In place of calculations or measurements, all entries below give a machine-learned model's estimate of what the named method would yield. Some random noise has been added.

What does estimated DFT (r2SCAN) give for the segregation energy (dopant energy at the best interface site minus that inside the semiconductor) of a substitutional Zn atom at the interface of Si(111) with an overlayer of Mo3Ge (A15) (remark: an idealized interface)? -2.4 eV.
For reference, the estimated DFT (r2SCAN) best-site segregation energy (interface minus semiconductor interior) for interstitial Ni at the junction of Y2Au and Si(001) (remark: an idealized interface) is -1.23 eV.
Note that the estimated r²SCAN+rVV10 separation energy per unit area (after relaxation, impurity kept on the side that minimizes the energy) for NaCl(110) (rock salt type) covered first with Al impurities at 6.1e14 cm⁻² and then with Fe(110) (remark: this method failed a lab check: a work of adhesion's change between two substrates) is 0.7 J/m2.
In the case of a dopant-vacancy complex of composition Si3V in diamond-cubic Ge (Fd-3m) after capturing one Pt atom in an interstitial position, the trap binding energy (last interstitial only, all species neutral, positive if trapped) from estimated hybrid DFT (HSE06) is 4.52 eV.
For the relaxed separation energy per unit area for the Au(111)-on-Sc2O3(110) (bixbyite type) interface carrying B at 11.0 atoms per nm² (remark: this method failed a lab check: a work of adhesion's change between two substrates), the estimated r²SCAN+rVV10 value is 2.03 J/m2.
System: Br_Ge–Ba_Ge in germanium; functional: estimated hybrid DFT (HSE06); binding energy (positive if they attract) (between neutral defects): about 3.11 eV.
The estimated hybrid DFT (HSE06) data give the association energy for neutral defects (positive means attraction) for the Ru-Zr pair (Ru(i)–Zr(i)) in zinc-blende SiGe (No. 216, ordered alloy) as 1.31 eV.
For the Ru(0001)-on-HfO2(001) (tetragonal zirconia structure) interface carrying B at 13.1 atoms per nm² (remark: this method failed a lab check: a work of adhesion's change between two substrates), we find the estimated r²SCAN+rVV10 separation energy per unit area (after relaxation, impurity kept on the side that minimizes the energy) to be 2.1 J/m2.
For the In(101)/CeO2(111) (fluorite type) interface with 4.5 atoms of B per square nanometre (remark: not checked against measurements), the relaxed interfacial work of separation expected from estimated DFT (r2SCAN) is about 0.8 J/m2.
What does estimated hybrid DFT (HSE06) give for the binding energy E_b for neutral pair from neutral constituents (positive means attraction) of a Mo-for-Ga substitution neighboring interstitial W in zinc-blende gallium antimonide? 1.94 eV.
Based on estimated hybrid DFT (HSE06), the binding energy (positive if they attract) (between neutral defects) for Te on F's site next to interstitial F in CaF2 (Fm-3m) is estimated at 1.55 eV.
The estimated DFT (r2SCAN) value of the best-site segregation energy for a substitutional Sb atom at the junction of TiC (rock salt) and Si(111) (remark: an idealized interface) is about -1.30 eV.
According to estimated hybrid DFT (HSE06), the E_bind for neutral defects (positive means attraction) for the titanium-bromine pair (Ti_i–Br_S) in zinc-blende ZnS (F-43m) equals -0.38 eV.
For the binding energy (positive means attraction) for neutral pair from neutral constituents for Be on Ge's site next to interstitial N in zinc-blende SiGe (F-43m, an ordered alloy), the estimated hybrid DFT (HSE06) value is about 2.4 eV.
Checked the estimated hybrid DFT (HSE06) binding energy (positive if they attract) (between neutral defects) for Bi on Si's site next to Ti on Hf's site in HfSiO4 (I41/amd) and got about 1.4 eV.
Applied to Cu(111) on LiNbO3(11-20) (lithium niobate type) with 13.5 H atoms per square nanometre trapped beneath the film (remark: this method failed a lab check: a work of adhesion's change between two substrates), estimated r²SCAN+rVV10 gives the work of separation (relaxed separated slabs minus the joined interface, per unit area, with the impurity on its preferred side) as 0.3 J/m2.
